Estimates for ideal, clean interfaces

{"formula": "P-6m2 WC(10-10) on P4/mmm NbRu(111)", "xc": "ML-predicted r2SCAN+rVV10", "work of separation (WoS) [J m⁻²]": 5.35}
{"formula": "AlF3(11−20) covered by Pb(001)", "xc": "ML-predicted r2SCAN+rVV10", "remark": "this method failed a lab check: a work of adhesion's change between two substrates", "interfacial cleavage energy [J m⁻²]": 0.27}